| crystal | functional | unrelaxed work of separation [J/m²] |
|---|---|---|
| PdS<sub>2</sub> monolayer in contact with ZrN(100) | ML-r2SCAN+rVV10 | 2.77 |